% BaTbZrCu9Ge6: ML-estimated average atomic volume = 15.97 Å³
Input parameters for CsFeI3: ML-estimated average atomic volume = 37.5 Å³
Hint: Eu6Cl7 has an ML-estimated atomic volume of 32.6 Å³.
Thanks — so H6N4SnC6Cl2 has an ML-estimated volume per atom of 13.38 Å³, right?